Within ML-r2SCAN+rVV10, Bi27.3Ta9.1O63.6 glass (remark: a learned potential made the glass) is found to have an elastic modulus of 54 GPa.
Rb2FeBr4 (P-1) (at 300 K) was studied in ML-r2SCAN+U+rVV10, where its phonon thermal conductivity of the isotopically pure crystal equals 0.4 W/m·K.
Ba0.5Pb0.5Hf0.75Ti0.25O3/KTaO3 on BaZr0.5Ti0.5O3(001) was studied in an ML model of a dielectric-dependent hybrid+SOC (remark: this method failed a lab check), where its valence band step from KTaO3 to Ba0.5Pb0.5Hf0.75Ti0.25O3 equals 0.4 eV.
rhombohedral Mn8Ni13Sb8 (R3m) was studied in ML-r2SCAN, where its bulk modulus B equals 133 GPa.